Estimates for ideal, clean interfaces

Crystal & Theory & Remark & W$_{sep}$ [J/m2] \\
\hline
antifluorite Rh$_{2}$P (110) covered by tetragonal Nb$_{3}$B$_{2}$ (100) & estimated r2SCAN+rVV10 & - & 4.1 \\
D0a TaNi$_{3}$ (010) covered by hexagonal TaB$_{2}$ (0001) & estimated r2SCAN+rVV10 & - & 5.6 \\
R-3m PdCoO2(0001) on Pm-3m LiTl(110) & estimated r2SCAN+rVV10 & - & 3.51 \\
cubic K$_{2}$SnCl$_{6}$ (100) covered by cubic SrO (100) & estimated r2SCAN+rVV10 & - & 0.29 \\
orthorhombic SrBi$_{2}$Ta$_{2}$O$_{9}$ (100) covered by tetragonal TmOI (001) & estimated r2SCAN+rVV10 & - & 0.3 \\
D03 LaMg$_{3}$ (111) covered by cubic PdCu$_{3}$ (111) & estimated r2SCAN+rVV10 & - & 2.67 \\
cubic Mg$_{2}$Sn (111) covered by trigonal Hf$_{2}$N$_{2}$S (0001) & estimated r2SCAN+rVV10 & - & 0.9 \\
tetragonal Pb$_{2}$ZrTiO$_{6}$ (110) [perovskite (100)] covered by trigonal Nd$_{2}$O$_{2}$Se (01$\bar{1}$1) & estimated r2SCAN+rVV10 & - & 1.5 \\
F-43m TiCoSb(110) on Fm-3m BaS(100) & estimated r2SCAN+rVV10 & - & 0.82 \\
cubic InSb (110) covered by tetragonal CdZnTe$_{2}$ (100) [zincblende (110)] & estimated r2SCAN+rVV10 & - & 0.9 \\
cubic In$_{2}$O$_{3}$ (100) covered by bcc W (100) & estimated r2SCAN+rVV10 & this method failed a lab check: work of separation & 3.23 \\
hexagonal Hf$_{5}$Si$_{3}$ (10$\bar{1}$0) covered by fcc Al (110) & estimated r2SCAN+rVV10 & - & 3.46 \\
CuAu(101) on NaTaO3(120) (orthorhombic perovskite structure) & estimated r2SCAN+rVV10 & this method failed a lab check: a work of adhesion's change between two substrates & 0.55 \\
cubic TiC (100) covered by trigonal HfTe$_{2}$ (0001) & estimated r2SCAN+rVV10 & - & 0.45 \\
B2 ErMg (110) covered by fcc Al (110) & estimated r2SCAN+rVV10 & - & 2.26 \\
Fd-3m LuRh2(100) on Fm-3m Cs2TeBr6(100) & estimated r2SCAN+rVV10 & this method failed a lab check: work of separation & 0.62 \\
P63/mmc WSe2(0001) on F-43m AlAs(100) & estimated r2SCAN+rVV10 & - & 0.36 \\
cubic RbI (110) covered by rhombohedral Ca$_{2}$PI (0001) & estimated r2SCAN+rVV10 & - & 0.26 \\
hexagonal Sc$_{5}$Si$_{3}$ (0001) covered by cubic V$_{3}$Sn (111) & estimated r2SCAN+rVV10 & - & 3.18 \\
Sr-terminated SrSnO$_{3}$ (010) (orthorhombic perovskite structure)/Cr (110) interface & estimated r2SCAN+rVV10 & this method failed a lab check: a work of adhesion's change between two substrates & 1.43 \\
tetragonal TiSb$_{2}$ (110) covered by cubic LaSb (100) & estimated r2SCAN+rVV10 & - & 1.09 \\
Ga$_{2}$O$_{3}$ (100) (β-gallia structure)/V (110) interface & estimated r2SCAN+rVV10 & this method failed a lab check: a work of adhesion's change between two substrates & 2.46 \\
cubic RbCaF$_{3}$ (100) covered by cubic GaN (110) & estimated r2SCAN+rVV10 & - & 1.12 \\
P63/mmc Ti2AlN(10-10) on R-3m MgCN2(01-12) & estimated r2SCAN+rVV10 & this method failed a lab check: work of separation & 0.58 \\